Surrogate-model predictions

Formula; Space group; Case; Functional; Result
B4 ZnO; -; substitutional I on the O site paired with N at a site normally held by O at nearest-neighbour distance; ML-estimated HSE06; energy released by the reaction I_O(+1) + N_O(+2) → I_O–N_O(+3) 0.16 eV
diamond; -; Sb on the C sublattice adjacent to an extra C atom between lattice sites; ML-HSE06; equilibrium binding energy at mid-gap 2.23 eV
zinc-blende GaP; -; nearest-neighbour pair of a single P interstitial and the Cr_i defect; ML-predicted HSE06; binding energy of the neutral pair 1.72 eV
wurtzite GaN; P63mc; substitutional La on the Ga site paired with H at an interstitial site at nearest-neighbour distance; ML-HSE06; energy lowering upon pairing, La_Ga(0) + H_i(+1) → La_Ga–H_i(+1) 0.66 eV